Output of a DFT surrogate for real and hypothetical materials (not calculations)

ML-r2SCAN+U predicts that Mg2Ni3S8 (C2/m) has an ionic dielectric constant of 3.0.
ML-r2SCAN+U and HSE06 gives ScIrCl6 (P-1) an ionic dielectric constant of 2.2.
ML-r2SCAN predicts that CoZn2(AsO4)2 (P2_1/c) has an ionic dielectric constant of 5.
ML-r2SCAN predicts that CaAl2O4 (I4/mcm) has an ionic dielectric constant of 7.
ML-r2SCAN+U and HSE06 predicts that LaMn2Bi2WO12 (Cmcm) has an ionic dielectric constant of 38.
ML-r2SCAN+rVV10 and HSE06 predicts that EuGa2Cl8 (P2/c) has an ionic dielectric constant of 2.5.
ML-r2SCAN and PBEsol+U gives Cd2RuO4 (P4122) an ionic dielectric constant of 8.
ML-r2SCAN predicts that NdGaO3 (Pnma) has an ionic dielectric constant of 16.
ML-r2SCAN and r2SCAN+rVV10 gives Ga3S4 (Imm2) an ionic dielectric constant of 4.0.
ML-r2SCAN and r2SCAN+rVV10 predicts that CsAl2Br7 (P-1) has an ionic dielectric constant of 2.2.
ML-r2SCAN and HSE06 gives Cu2O(SO3) (P2_1/c) an ionic dielectric constant of 3.2.
ML-r2SCAN predicts that sodalite-type Cd4Al6O12S has an ionic dielectric constant of 3.6.
ML-r2SCAN and r2SCAN+rVV10 gives Tl6SeI4 (Pmm2) an ionic dielectric constant of 11.
ML-r2SCAN+U and HSE06 predicts that V5Ni2GeO13 (Pna2_1) has an ionic dielectric constant of 10.
ML-r2SCAN and r2SCAN+rVV10 gives PbVO3Se (Pnma) an ionic dielectric constant of 16.
ML-r2SCAN and r2SCAN+rVV10 gives Ba2RaCaSe4 (P2/m) an ionic dielectric constant of 8.